Compound; Space group; Theory; ΘD from the first moment of the phonon DOS [K]
CrPaO₅; C2, monoclinic; ML-r²SCAN; 688